β-In₀.₅Al₁.₅O₃/β-Ga₀.₅Al₁.₅O₃ heterojunction, coherently strained to (2̄01)-oriented β-AlGaO₃ by an ML model of a dielectric-dependent hybrid with spin–orbit coupling (remark: this method failed a lab check) → electron barrier from β-Al₁.₅In₀.₅O₃ into β-Al₁.₅Ga₀.₅O₃ 0.35 eV
Ba0.5Sr0.5Zr0.75Ti0.25O3/KTaO3 on BaTiO3(001) by an ML model of a dielectric-dependent hybrid with spin–orbit coupling (remark: this method failed a lab check) → electron barrier from Ba₀.₅Sr₀.₅Zr₀.₇₅Ti₀.₂₅O₃ into KTaO₃ -0.70 eV
SrSnO₃/SrSn₀.₇₅Hf₀.₂₅O₃ heterojunction, coherently strained to (001)-oriented La₀.₅Bi₀.₅ScO₃ by an ML model of a dielectric-dependent hybrid with spin–orbit coupling (remark: this method failed a lab check) → electron barrier from SrSnO₃ into SrHf₀.₂₅Sn₀.₇₅O₃ 1.03 eV
β-Al0.25In0.25Ga1.5O3/β-Al1.25In0.5Ga0.25O3 on β-Al0.75In0.25GaO3(−201) by an ML model of a dielectric-dependent hybrid with spin–orbit coupling (remark: this method failed a lab check) → electron barrier from β-Al₀.₂₅In₀.₂₅Ga₁.₅O₃ into β-Al₁.₂₅In₀.₅Ga₀.₂₅O₃ 0.53 eV
Sr0.5Pb0.5HfO3/LaGa0.25Y0.75O3 on Ca0.5Pb0.5Zr0.5Hf0.5O3(001) by an ML model of a dielectric-dependent hybrid with spin–orbit coupling (remark: this method failed a lab check) → electron barrier from Sr₀.₅Pb₀.₅HfO₃ into LaGa₀.₂₅Y₀.₇₅O₃ 1.60 eV
BaTiO₃/LaScO₃ heterojunction, coherently strained to (001)-oriented Ba₀.₅Pb₀.₅ZrO₃ by an ML model of a dielectric-dependent hybrid with spin–orbit coupling (remark: this method failed a lab check) → electron barrier from BaTiO₃ into LaScO₃ 2.64 eV
PbTi₀.₇₅Zr₀.₂₅O₃/KSb₀.₅Nb₀.₅O₃ heterojunction, coherently strained to (001)-oriented La₀.₅Bi₀.₅Al₀.₅Sc₀.₅O₃ by an ML model of a dielectric-dependent hybrid with spin–orbit coupling (remark: this method failed a lab check) → electron barrier from PbZr₀.₂₅Ti₀.₇₅O₃ into KNb₀.₅Sb₀.₅O₃ 0.93 eV
β-Ga₀.₅Al₁.₅O₃/β-Ga₁.₇₅In₀.₂₅O₃ heterojunction, coherently strained to (001)-oriented β-Al₁.₂₅In₀.₂₅Ga₀.₅O₃ by an ML model of a dielectric-dependent hybrid with spin–orbit coupling (remark: this method failed a lab check) → electron barrier from β-Al₁.₅Ga₀.₅O₃ into β-In₀.₂₅Ga₁.₇₅O₃ -1.52 eV
YLu₀.₇₅Ga₀.₂₅O₃/LaLu₀.₂₅Al₀.₇₅O₃ heterojunction, coherently strained to (001)-oriented Sr₀.₅Pb₀.₅HfO₃ by an ML model of a dielectric-dependent hybrid with spin–orbit coupling (remark: this method failed a lab check) → electron barrier from YGa₀.₂₅Lu₀.₇₅O₃ into LaAl₀.₇₅Lu₀.₂₅O₃ 0.02 eV
LaScO₃/YLuO₃ heterojunction, coherently strained to (001)-oriented Ba₀.₅Sr₀.₅ZrO₃ by an ML model of a dielectric-dependent hybrid with spin–orbit coupling (remark: this method failed a lab check) → electron barrier from LaScO₃ into YLuO₃ 0.46 eV
β-Al₀.₂₅In₀.₂₅Ga₁.₅O₃/β-AlGaO₃ heterojunction, coherently strained to (2̄01)-oriented β-Al₀.₂₅Ga₁.₇₅O₃ by an ML model of a dielectric-dependent hybrid with spin–orbit coupling (remark: this method failed a lab check) → electron barrier from β-Al₀.₂₅In₀.₂₅Ga₁.₅O₃ into β-AlGaO₃ 0.75 eV
Pb₀.₅Ba₀.₅HfO₃/LaLuO₃ heterojunction, coherently strained to (001)-oriented Sr₀.₅Pb₀.₅Hf₀.₇₅Sn₀.₂₅O₃ by an ML model of a dielectric-dependent hybrid with spin–orbit coupling (remark: this method failed a lab check) → electron barrier from Ba₀.₅Pb₀.₅HfO₃ into LaLuO₃ 2.40 eV
Sr₀.₅Ba₀.₅TiO₃/Pb₀.₅Sr₀.₅TiO₃ heterojunction, coherently strained to (001)-oriented YGaO₃ by an ML model of a dielectric-dependent hybrid with spin–orbit coupling (remark: this method failed a lab check) → electron barrier from Ba₀.₅Sr₀.₅TiO₃ into Sr₀.₅Pb₀.₅TiO₃ 0.07 eV
β-Ga₁.₅In₀.₅O₃/β-Ga₁.₂₅Al₀.₇₅O₃ heterojunction, coherently strained to (001)-oriented β-In₀.₂₅Ga₁.₇₅O₃ by an ML model of a dielectric-dependent hybrid with spin–orbit coupling (remark: this method failed a lab check) → electron barrier from β-In₀.₅Ga₁.₅O₃ into β-Al₀.₇₅Ga₁.₂₅O₃ 0.82 eV
Pb₀.₅Ca₀.₅TiO₃/Pb₀.₅Sr₀.₅ZrO₃ heterojunction, coherently strained to (001)-oriented KTaO₃ by an ML model of a dielectric-dependent hybrid with spin–orbit coupling (remark: this method failed a lab check) → electron barrier from Ca₀.₅Pb₀.₅TiO₃ into Sr₀.₅Pb₀.₅ZrO₃ 1.54 eV
β-Al0.5Ga1.5O3/β-Al0.5In0.25Ga1.25O3 on β-Al0.75In0.5Ga0.75O3(001) by an ML model of a dielectric-dependent hybrid with spin–orbit coupling (remark: this method failed a lab check) → electron barrier from β-Al₀.₅Ga₁.₅O₃ into β-Al₀.₅In₀.₂₅Ga₁.₂₅O₃ -0.14 eV
CaGe₀.₅Zr₀.₅O₃/PbGe₀.₇₅Zr₀.₂₅O₃ heterojunction, coherently strained to (001)-oriented KTaO₃ by an ML model of a dielectric-dependent hybrid with spin–orbit coupling (remark: this method failed a lab check) → electron barrier from CaZr₀.₅Ge₀.₅O₃ into PbZr₀.₂₅Ge₀.₇₅O₃ -2.06 eV
KNb0.5Sb0.5O3/CaHf0.25Sn0.75O3 on SrZrO3(001) by an ML model of a dielectric-dependent hybrid with spin–orbit coupling (remark: this method failed a lab check) → electron barrier from KNb₀.₅Sb₀.₅O₃ into CaHf₀.₂₅Sn₀.₇₅O₃ 0.77 eV
PbZrO3/La0.5Y0.5Al0.25Lu0.75O3 on Sr0.5Ca0.5SnO3(001) by an ML model of a dielectric-dependent hybrid with spin–orbit coupling (remark: this method failed a lab check) → electron barrier from PbZrO₃ into La₀.₅Y₀.₅Al₀.₂₅Lu₀.₇₅O₃ 2.98 eV
SrSn0.5Ti0.5O3/PbHfO3 on LaScO3(001) by an ML model of a dielectric-dependent hybrid with spin–orbit coupling (remark: this method failed a lab check) → electron barrier from SrSn₀.₅Ti₀.₅O₃ into PbHfO₃ -0.49 eV
β-Ga₂O₃/β-Al₁.₂₅In₀.₅Ga₀.₂₅O₃ heterojunction, coherently strained to (2̄01)-oriented β-Al₀.₂₅Ga₁.₇₅O₃ by an ML model of a dielectric-dependent hybrid with spin–orbit coupling (remark: this method failed a lab check) → electron barrier from β-Ga₂O₃ into β-Al₁.₂₅In₀.₅Ga₀.₂₅O₃ 0.60 eV
β-Al₀.₂₅In₀.₂₅Ga₁.₅O₃/β-Ga₀.₅Al₁.₅O₃ heterojunction, coherently strained to (010)-oriented β-Al₀.₅In₀.₂₅Ga₁.₂₅O₃ by an ML model of a dielectric-dependent hybrid with spin–orbit coupling (remark: this method failed a lab check) → electron barrier from β-Al₀.₂₅In₀.₂₅Ga₁.₅O₃ into β-Al₁.₅Ga₀.₅O₃ 1.44 eV
Pb₀.₅Sr₀.₅TiO₃/YInO₃ heterojunction, coherently strained to (001)-oriented Sr₀.₅Pb₀.₅TiO₃ by an ML model of a dielectric-dependent hybrid with spin–orbit coupling (remark: this method failed a lab check) → electron barrier from Sr₀.₅Pb₀.₅TiO₃ into YInO₃ 1.48 eV
β-Al0.75In0.25GaO3/β-Al0.5Ga1.5O3 on β-Al1.25In0.25Ga0.5O3(010) by an ML model of a dielectric-dependent hybrid with spin–orbit coupling (remark: this method failed a lab check) → electron barrier from β-Al₀.₇₅In₀.₂₅GaO₃ into β-Al₀.₅Ga₁.₅O₃ -0.01 eV